Values estimated by a neural network for possibly hypothetical materials (not calculations).

ordered Ca0.5Sr0.5O [Cm] was studied in ML-r²SCAN+U and HSE06, where its unsigned hydrostatic piezo coefficient dh equals 3.41 pC/N.

Zn3CdS4 [P-43m] was studied in ML-r²SCAN+rVV10 and r²SCAN, where its unsigned hydrostatic piezo coefficient dh equals 0.04 pC/N.

LiScRh4O8 [F-43m] was studied in ML-r2SCAN, where its unsigned hydrostatic piezo coefficient dh equals 0.05 pC/N.

Within ML-r²SCAN+rVV10 and r²SCAN, wurtz-stannite Ag2CdGeS4 is found to have an unsigned hydrostatic piezo coefficient dh of 0.66 pC/N.

NdBiLi2O6 [R3] was studied in ML-r²SCAN+U and HSE06, where its unsigned hydrostatic piezo coefficient dh equals 3.98 pC/N.

Within ML-r2SCAN, AuGeAs [C2] is found to have an unsigned hydrostatic piezo coefficient dh of 0.75 pC/N.

LuLa15O24 [C2] was studied in ML-r2SCAN, where its unsigned hydrostatic piezo coefficient dh equals 0.23 pC/N.

Within ML-r²SCAN and HSE06, Cu2Be(PO4)2 [P1] is found to have an unsigned hydrostatic piezo coefficient dh of 3.06 pC/N.